## francium lanthanum niobium oxide (Fr3LaNb2O8) (P-3m1, No. 164)
ML-hybrid DFT (HSE06) results
predicted E_g: 5.8 eV

## beta-Zn2(SeO3)Cl2
ML-G0W0 with spin-orbit coupling results
predicted E_g: 6.8 eV